| formula | space group | case | functional | remark | result |
|---|---|---|---|---|---|
| Ag2Al2Se3S | C2 | P on S's site | ML-DFT-HSE06 | further charges may be stable | trap level Et − Ev (0/1-) 1.07 eV |
| Ag(111)/Ga2O3(01−12) (corundum structure) | - | - | ML-r2SCAN+rVV10 with HSE06 band edges | - | n-type Schottky barrier 1.36 eV |
| Ta2Si contact to BAs(001) | - | - | ML-DFT-r2SCAN | - | interface energy 1.62 J/m^2 |
| Cu | Im-3m | (211) face | ML-DFT-r2SCAN | - | γ_surf 1.82 J/m^2 |
| HfSn on diamond(001) | - | - | ML-r2SCAN with HSE06 band edges | this method failed a lab check | n-type Schottky barrier 3.87 eV |
| HgGa2S2 | Pnnm | - | ML-DFT-HSE06 | - | estimated bandgap energy 1.83 eV |
| Mg4MnO5 | Pc | - | ML-r2SCAN+rVV10 | - | formation energy -2.81 eV/atom |
| Al2Ga4Si5O19 | P21/c | - | ML-DFT-r2SCAN | - | electronic contribution to the dielectric constant from r2SCAN 2.90 |
| Sn2C | P42/mnm | vacancy-mediated C self-diffusion, path: the easiest | ML-r2SCAN on a learned potential's paths | - | diffusion energy barrier 1.97 eV |
| La2B4AlGe3 | P-4m2 | - | ML-DFT-r2SCAN | - | free-carrier plasma frequency 4.29 eV |
| IrRhY5 | P4/mmm | - | ML-DFT-r2SCAN | - | bulk modulus B0 70 GPa |
| InAs1−xPx (x = 0.0625)/InN interface, pseudomorphic on InP(001) | - | - | ML-HSE06 + SOC | this method failed a lab check | valence band offset Ev(InAs0.9375P0.0625) − Ev(InN) 0.23 eV |
| MgCdS2 | P3m1 | Mg monovacancy, in the growth that favours it most | ML-r2SCAN+rVV10 with HSE06 band edges | further charges may be stable | defect formation energy E^f for a mid-gap Fermi level 2.15 eV |
| InAs1−xPx (x = 0.4375)/AlAs1−xSbx (x = 0.9375) interface, pseudomorphic on InP(001) | - | - | ML-HSE06 + SOC | this method failed a lab check | conduction band offset Ec(AlAs0.0625Sb0.9375) − Ec(InAs0.5625P0.4375) 0.85 eV |
| MgPd5Si | P4/mmm | (112) face | ML-RPBE | - | ΔE_ads(CO) at the RPBE level -1.54 eV |
| Ca6TaNb3Fe4O22 | Cmmm | Mg on Ca's site | ML-DD-RSH-CAM | further charges may be stable | trap level Et − Ev (1+/0) 1.35 eV |